Crystal & Space group & Case & Method & Ionization potential [eV] \\
\hline
CsMgI$_{2}$O$_{6}$(110) surface & P$\bar{4}$n2 & - & ML-DFT (r2SCAN) & 5.73 \\
Cs$_{4}$Rb$_{2}$W$_{3}$O$_{12}$(110) surface & C2/c & - & ML-DFT (r2SCAN) & 5.40 \\
Pt$_{2}$TeSe$_{4}$(11$\bar{2}$1) surface & P$\bar{3}$ & - & ML-DFT (r2SCAN) & 5.15 \\
La$_{2}$PoO$_{5}$(310) surface & Cmc2$_{1}$ & - & ML-r²SCAN+rVV10 & 5.16 \\
RaLaGaTiO6 & R3 & (01-12) surface & ML-DFT (r2SCAN) & 5.16 \\
Nb$_{3}$O$_{6}$N(100) surface & Pa$\bar{3}$ & - & ML-DFT (r2SCAN) & 7.20 \\
AlSb(LuO$_{3}$)$_{2}$(01$\bar{1}$2) surface & R$\bar{3}$ & - & ML-r²SCAN+rVV10 & 4.76 \\
BaCd3Lu8O16 & Pmn21 & (010) surface & ML-DFT (r2SCAN) & 5.61 \\